ML-evGW0 gives Tl3Rb4S5 in P-1, triclinic an estimated energy band gap of 2.34 eV.